Within ML-r²SCAN with HSE06 band edges, a film of Ag3In on O-terminated diamond(100) (remark: this method failed a lab check) is found to have a barrier height Φ_Bn of 3.19 eV. Within ML-r²SCAN+rVV10 with HSE06 band edges, Pb(111) deposited on SrF2(110) is found to have a barrier height Φ_Bn of 3.95 eV. Within ML-r²SCAN+rVV10, amorphous Si18.4Al7.7P7.3O66.6 (remark: a learned potential made the glass) is found to have a Young modulus of 66 GPa. BiTiO3 (Pnma) was studied in ML-r²SCAN, where its elastic shear modulus equals 65 GPa. a (211)-oriented Nb2Te surface (P4/nmm) was studied in ML-r²SCAN+rVV10, where its vacuum work function equals 3.90 eV. Within ML-r²SCAN+rVV10 with HSE06 band edges, tetragonal InGaSb2(001) [zincblende (100)] on tetragonal SrHCl(001) is found to have a valence band offset of InGaSb2 with respect to SrHCl of 2.81 eV. Within ML-HSE06, Cs4Ta3SnS12 (P21) is found to have a predicted bandgap of 0.92 eV. Within ML-r²SCAN+rVV10, a (11-22)-oriented LaAg3(CN)6·3H2O surface (P63/mcm) (from the bulk band edges) is found to have an ionization energy of 5.67 eV. monolayer MoSSe (Se side down) in contact with HfTe2 was studied in ML-r²SCAN+rVV10, where its unrelaxed work of separation W_sep equals 0.26 J m-2. Within ML-r²SCAN, the neutral oxygen vacancy in Li4(O2)3 (Cc) (O-rich) is found to have a formation enthalpy of 0.21 eV. Within ML-r²SCAN+rVV10 with HSE06 band edges, a film of cubic PrH2(110) on monoclinic Y2GeO5(10-1) (remark: this method failed a lab check; 4f levels left out) is found to have a barrier height Φ_Bn of 0.88 eV. Hf2CaC2 (C2/m) was studied in ML-r²SCAN, where its r2SCAN plasma frequency equals 2.99 eV.